Properties predicted by machine learning (not calculations)

ML-r²SCAN run on titanium diboride deposited on cadmium selenide (0001) finished: interface energy = 1.49 J/m²
ML-r2SCAN with HSE06 band edges run on LaPb₃ deposited on AlGaAs₂(001) (remark: this method failed a lab check) finished: electron barrier = 0.71 eV
ML-r2SCAN+rVV10 run on a-Si–B–Ba–Ge–O (24.3 at.% Si, 6 at.% B, 2.5 at.% Ba, 2.5 at.% Ge and 64.9 at.% O) (remark: a learned potential made the glass) finished: Young's modulus = 50.9 GPa
ML-r2SCAN+rVV10 run on SrBi2O4 (R-3m), (0001) surface finished: surface energy = 0.13 J/m²